Surrogate-model predictions

## Pm-3n Nb3Pt(110) on Ia-3 Ho2O3(110)
ML-predicted r2SCAN+rVV10 results
remark: this method failed a lab check: work of separation
ideal work of separation (W_sep): 2.54 J m-2